{"formula": "CdSe1−xTex (x = 0.75)/Hg0.125Zn0.375Cd0.5Te heterojunction, (001) orientation, at the in-plane lattice constant of GaSb", "xc": "ML-HSE06 with spin–orbit coupling", "remark": "this method failed a lab check", "conduction-band edge of Hg0.125Zn0.375Cd0.5Te above that of CdSe0.25Te0.75 [eV]": 0.32}
{"formula": "CdSnNP", "sg": "I212121, #24", "xc": "ML-r2SCAN and r2SCAN+rVV10", "static εr": 15.0}
{"formula": "amorphous calcium gallium oxide (Ca0.62Ga0.38O1.19)", "xc": "ML-r²SCAN", "remark": "a learned potential made the glass", "DC dielectric constant": 12.6}
{"formula": "GeSe monolayer/Sn (101)", "xc": "ML-r2SCAN+rVV10 with HSE06 band edges", "remark": "this method failed a lab check", "Schottky barrier to the conduction band [eV]": 0.93}
{"formula": "Ta3S2", "sg": "R32", "case": "(10-14) surface", "xc": "ML-RPBE", "workfunction [eV]": 3.72}
{"formula": "Cs2SrGeCl6", "sg": "Fm-3m, #225", "xc": "ML-r2SCAN+rVV10", "valence-band hole effective mass [m_e]": 1.24}
{"formula": "FePt3 on 4H-SiC(0001)", "xc": "ML-r2SCAN with HSE06 band edges", "remark": "this method failed a lab check", "Schottky barrier to the conduction band [eV]": 1.93}
{"formula": "AlGaAs2 (001) with a Hf5Ga3 overlayer", "xc": "ML-r²SCAN", "energy per unit interface area [J/m²]": 0.18}